Estimates from a network trained on simulations for known or invented materials (not calculations)

Calculations on amorphous strontium silicon titanium oxide (Sr<sub>0.62</sub>Si<sub>0.28</sub>Ti<sub>0.1</sub>O<sub>1.38</sub>) with ML-r²SCAN (remark: a learned potential made the glass) yield a formation energy of -3.20 eV/atom.